Estimates, from a fitted model

# ML-estimated volume per atom [Å³ per atom]; ML-estimated θ_D [kelvin]; ML-estimated melting point T_m [K]
RbAlCl4: 30.5, 166, 552
Ca5NbP5: 23.7, 373, 1769
PCSF11: 14.27, 183, 223
K2ZnFeC6N6: 16.62, 315, 791
Ba2CoI6 (space group P21/c): 39.1, 123, 889
LuH2SIO7 (space group Pbcn): 13.11, 255, 799
La5Pb3Br: 31.4, 171, 1707
H4RhTe5N2PO2 (space group P21/c): 19.05, 198, 695
V0.05Nb1.95SnC: 15.55, 360, 2146
CsAsEuS4: 28.4, 172, 996
RbH8O4F: 10.29, 302, 465
Co2Te3O12: 11.82, 455, 1290
YGaS3: 22.7, 296, 1383
ZnLu10In4S22: 23.1, 260, 1673
H15GaSb2C5I4: 17.13, 152, 434
calcium dodecaboride (CaB12): 8.21, 1170, 2261